Machine-learning estimates, not calculations

formula & theory & remark & work of separation [J/m²] \\
\hline
ZrB$_2$ (10$\bar{1}$1)/Pt (111) junction & ML-estimated r2SCAN+rVV10 & - & 4.57 \\
Nb$_5$Ge$_3$ (110)/InSe (0001) [P6$_3$/mmc] junction & ML-estimated r2SCAN+rVV10 & this method failed a lab check: work of separation & 1.82 \\
Ag (100)/Sc$_5$Si$_3$ (0001) junction & ML-estimated r2SCAN+rVV10 & - & 2.3 \\
HfSi (001)/Ru (10$\bar{1}$0) junction & ML-estimated r2SCAN+rVV10 & - & 4.17 \\
Mo$_3$Al$_2$C (110)/CaO$_2$ (001) junction & ML-estimated r2SCAN+rVV10 & this method failed a lab check: work of separation & 6.36 \\
A15 W (111)/BaGeF$_6$ (11$\bar{2}$0) junction & ML-estimated r2SCAN+rVV10 & this method failed a lab check: work of separation & 1.09 \\
I4/mcm CuAl2(110) on P63/mmc WS2(0001) & ML-estimated r2SCAN+rVV10 & this method failed a lab check: work of separation & 0.5 \\
t-HfO$_2$ (001)/LiZnN (100) junction & ML-estimated r2SCAN+rVV10 & - & 0.92 \\
Mo (111)/VTc (110) junction & ML-estimated r2SCAN+rVV10 & - & 4.76 \\
orthorhombic CsPbBr$_3$ (010)/Ge (110) junction & ML-estimated r2SCAN+rVV10 & - & 0.59 \\
Ta$_2$Si (101)/CoSn (20$\bar{2}$1) junction & ML-estimated r2SCAN+rVV10 & - & 3.53 \\
Ta$_2$Se$_3$ (10$\bar{1}$)/Mo$_3$Al$_2$C (100) junction & ML-estimated r2SCAN+rVV10 & - & 1.55 \\
ZrTe$_3$ (001)/ScF$_3$ (110) junction & ML-estimated r2SCAN+rVV10 & this method failed a lab check: work of separation & 0.26 \\
cubic GeTe (110)/LiCl (100) junction & ML-estimated r2SCAN+rVV10 & - & 0.25 \\
Ti$_9$Se$_2$ (010)/Mo$_3$Ge (100) junction & ML-estimated r2SCAN+rVV10 & - & 3.27 \\
Zr$_2$Si (101)/MgAl$_2$Se$_4$ (0001) junction & ML-estimated r2SCAN+rVV10 & this method failed a lab check: work of separation & 0.73 \\
Fe (110)/Ba$_2$OTe (001) junction & ML-estimated r2SCAN+rVV10 & this method failed a lab check: work of separation & 0.76 \\
InBi (001)/VB$_2$ (10$\bar{1}$2) junction & ML-estimated r2SCAN+rVV10 & - & 1.86 \\
hexagonal C (0001)/SrN$_6$ (113) junction & ML-estimated r2SCAN+rVV10 & this method failed a lab check: work of separation & 0.25 \\
TbHg (111)/TiAl$_3$ (001) junction & ML-estimated r2SCAN+rVV10 & - & 2.6 \\
tetragonal BaTiO$_3$ (110)/ThO$_2$ (110) junction & ML-estimated r2SCAN+rVV10 & - & 1.47 \\
Cr$_5$B$_3$ (112)/Zr (10$\bar{1}$0) junction & ML-estimated r2SCAN+rVV10 & - & 4.85 \\
PbSe (111)/MgBr$_2$ (0001) junction & ML-estimated r2SCAN+rVV10 & - & 0.15 \\
V$_2$AlC (0001)/Ca (100) junction & ML-estimated r2SCAN+rVV10 & - & 2.14 \\